These calculated values have been blurred a little, so none is exact

[approximate HSE06 hybrid DFT] B3 aluminium arsenide, tellurium-tellurium pair (Te(As)–Te(As)): complex binding energy for (Te(As)-Te(As))⁺² formed from Te(As)⁺¹ + Te(As)⁺¹ (energy cost of separating the pair) = -0.4 eV
[approximate HSE06 hybrid DFT] rutile titania, vacancy-hydrogen pair (Vac(Ti)–H(i)) (remark: sensitive to the host's soft mode): complex binding energy for (Vac(Ti)-H(i))⁻³ formed from Vac(Ti)⁻⁴ + H(i)⁺¹ (energy cost of separating the pair) = 0.72 eV
[approximate HSE06 hybrid DFT] 4H-carborundum, chlorine-silicon pair (Cl(C)–Si(C)): complex binding energy for E_F = E_v + E_g/2 (energy cost of separating the pair) = 0.02 eV
[approximate HSE06 hybrid DFT] theta-Al2O3 [C2/m], Ga on Al's site next to a vacancy of O: complex binding energy for (Ga(Al)-Vac(O))⁰ formed from Ga(Al)⁰ + Vac(O)⁰ (energy cost of separating the pair) = 1.31 eV